Estimates, from a fitted model

For each compound: ML-estimated lattice part of the thermal conductivity [W/m·K]; ML-estimated highest phonon frequency [cm⁻¹]; ML-estimated shear modulus [GPa]
Sr5Ga2Sb6: 1.0 199 22.8
Zr2AgSb3: 2.6 197 39.8
OsPd3: 7.2 223 92
ZnGaCu [Pnma]: 2.4 242 47.1
Ba3Ga2Sb4: 0.8 200 20.2
Sn0.98In0.02Te: 2.5 47.0 21.1
CuAs2: 2.3 268 40.3
Ti5PSb3: 4.2 392 62